Neither calculated nor measured, every value below is a machine-learned model's estimate of what the named method would find. Some random noise has been added.

The entry for Ta at an interstitial site added to the vacancy-dopant cluster P2V in α-Ge (remark: all defects neutral) records the ML-predicted HSE interstitial-to-cluster binding energy as 3.5 eV.
Evaluating the binding energy (positive if they attract) (between neutral defects) for Cu$_{Ge}$-In$_{Ge}$ in germanium with ML-predicted HSE gives 0.4 eV.
The table lists the ML-predicted r²SCAN dopant segregation energy (best interface site relative to the semiconductor interior, negative if the interface is preferred) for the Ti interstitial at an interface site in the NiSi₂ (fluorite type)/SiGe (100) stack (remark: an idealized interface) as -2.7 eV.
In this work, the work of separation after relaxation for the Zn (0001)/W-terminated WC (0001) (tungsten carbide type) stack with 7.8 Zr atoms per square nanometre between the layers (remark: this method has passed no lab check, and failed one on pairs that react) at the ML-predicted r2SCAN+rVV10 level is 2.80 J/m².
For the La (111)-on-TaB (111) (CrB type) interface carrying Cl at 1.14 monolayer coverage (remark: not checked against measurements), the ML-predicted r²SCAN relaxed film-substrate work of separation is 1.59 J/m².
In the case of Te at a site normally held by Si at the Si (111) face beneath a layer of Y₃Ge₅ (remark: an idealized interface), the best-site segregation energy from ML-predicted r²SCAN is -1.2 eV.
At the ML-predicted HSE level, the stepwise interstitial binding energy for a single Co interstitial attached to the dopant-decorated vacancy CV in diamond cubic Si (remark: all defects neutral) is 4.13 eV.
